Predictions of a model fitted to DFT

CdN₂₉Pm₂₉S [C2/m], (201̄) facet by ML-r2SCAN (remark: 4f levels left out) → predicted gap at face 0.3 eV
nickel zirconium fluoride (NiZrF₆) [R3̄], (011̄2) facet by ML-r²SCAN+U → predicted gap at face 4.6 eV